Compound  Symmetry  Case  Functional  Remark  Result
Ag₂MgGeS₄  Pmn2₁  -  ML-DFT-r2SCAN  -  clamped-ion permittivity ε∞ computed with the r2SCAN functional 5.61
Fe₄Pd (0 0 1) surface  I4/m  -  ML-DFT-r2SCAN  -  work function φ 4.04 eV
SiAlBOxNy glass (Si:Al:B = 49:46:5, O:N = 68:32)  -  -  ML-r2SCAN+rVV10  a learned potential made the glass  E-modulus 148 GPa
TeSe₅  C2  point defect N_Se  ML-DFT-HSE06  further charges may be stable  (0/−) defect level above the top of the valence band 0.50 eV